Learned estimates of DFT results for materials that may not exist (not calculations)

We ran ML-r²SCAN+rVV10 with HSE06 band edges on an IrTe<sub>2</sub> contact to ML PtTe<sub>2</sub> (remark: this method failed a lab check) and found that its electron Schottky barrier is 0.74 eV.